Surrogate-model predictions

Substitutional Na on the Zn site paired with an interstitial Be atom at nearest-neighbour distance in zinc-blende ZnS (F-43m) was studied in ML-estimated HSE06 (remark: shallow levels aren't counted), where its thermodynamic +1/-1 level above the valence band equals 3.06 eV.

H at an interstitial site and the Re-on-C substitution side by side in 4H-SiC (P63mc) was studied in ML-estimated HSE06 (remark: shallow levels aren't counted), where its ε(0/-1) above the valence band maximum equals 2.99 eV.

Interstitial N beside an extra, interstitial Be atom in wurtzite GaN was studied in estimated HSE06 (remark: shallow levels aren't counted), where its energy of the +3/+2 transition above the valence band top equals 0.14 eV.

Within estimated HSE06, the As_Zr-V_Zr complex in monoclinic ZrO2 (remark: shallow levels aren't counted) is found to have a (0/-3) level measured from the valence band maximum of 1.78 eV.